Rough figures, taken from calculations and perturbed at random

The F–Ti complex (F_O–Ti_Hf) in ferroelectric orthorhombic HfO2 was studied in approximate DFT-HSE06, where its (0/-) level relative to the valence band maximum equals 4.81 eV. Within approximate DFT-r2SCAN, F hopping between interstitial positions in AlAs in F-43m (zinc-blende, -1 charge state) is found to have a 3D migration barrier of 1.48 eV. Within approximate DFT-HSE06, the Si–vacancy complex (Si_Sc–V_Sc) in cubic Sc2O3 in Ia-3 (remark: the host may rearrange around Si_Sc–v_Sc(+1)) is found to have an E_b (Si_Sc⁺ + V_Sc⁰ → (Si_Sc-V_Sc)⁺, isolated defects minus complex) of 1.28 eV. The P–P complex (P_Si–P_Si) in beta-Si3N4 was studied in approximate DFT-HSE06 (remark: some electrons of P_Si–P_Si(-4) may be the host's own; P_Si–P_Si(-4) may not be converged), where its (2-/4-) level relative to the valence band maximum equals 5.12 eV. The Al–Be complex (Al_Ga–Be_Ga) in beta-Ga2O3 was studied in approximate DFT-HSE06, where its (+/0) level relative to the valence band maximum equals 0.2 eV. Within approximate DFT-HSE06, N on Se's site next to Nb on W's site in 2H-WSe2 in P63/mmc is found to have an E_b (neutral defects, isolated defects minus complex) of 0.42 eV. Within approximate DFT-HSE06, diffusion of Ga-site B via Ga vacancies in GaSb in F-43m (zinc-blende, -3 charge state) is found to have a 3D migration barrier of 2.64 eV. Cl on O's site next to Sr on Zr's site in monoclinic ZrO2 in P21/c was studied in approximate DFT-HSE06 (remark: Cl_O–Sr_Zr(+1) has rearranged away from the named sites; the host may rearrange around Cl_O–Sr_Zr(+1)), where its (+/-) level relative to the valence band maximum equals 0.99 eV. The Cl–Ga complex (Cl_C–Ga_Si) in 4H-SiC was studied in approximate DFT-HSE06, where its E_b (Cl_C³⁺ + Ga_Si⁻ → (Cl_C-Ga_Si)²⁺, isolated defects minus complex) equals 2.38 eV. Within approximate DFT-HSE06, the B–F complex (B_Si–F_i) in diamond cubic Si is found to have an E_b (B_Si⁻ + F_i⁺ → (B_Si-F_i)⁰, isolated defects minus complex) of 0.98 eV. The vacancy–vacancy complex (V_Hf–V_O) in ordered Hf0.5Zr0.5O2 in Pc (long-range-ordered alloy) was studied in approximate DFT-HSE06 (remark: the host may rearrange around v_Hf–v_O(+1); the host may rearrange around v_Hf(-1); v_Hf can rearrange into a lower defect), where its E_b (V_Hf⁻ + V_O²⁺ → (V_Hf-V_O)⁺, isolated defects minus complex) equals 1.73 eV. Pd hopping between interstitial positions in Y3Al5O12 in Ia-3d (garnet, neutral) was studied in approximate DFT-HSE06, where its 3D migration barrier equals 0.41 eV. Fe hopping between interstitial positions in BN in F-43m (zinc-blende, +2 charge state) was studied in approximate DFT-r2SCAN (remark: At the highest saddle the closed shell isn't the lowest electronic state), where its 3D migration barrier equals 3.64 eV. The Ca–vacancy complex (Ca_Ga–V_Ga) in α-GaN was studied in approximate DFT-HSE06 (remark: the host may rearrange around Ca_Ga–v_Ga(-1); Ca_Ga–v_Ga can rearrange into a lower defect), where its (-/3-) level relative to the valence band maximum equals 2.38 eV. The O–Ti complex (O_S–Ti_Mo) in 2H-MoS2 in P6_3/mmc was studied in approximate DFT-HSE06, where its E_b (O_S⁰ + Ti_Mo⁰ → (O_S-Ti_Mo)⁰, isolated defects minus complex) equals 0.39 eV. The Mg–H complex (Mg_Zn–H_i) in InGaZnO4 in P2/m (long-range-ordered alloy) was studied in approximate DFT-HSE06, where its E_b (neutral defects, isolated defects minus complex) equals 0.64 eV.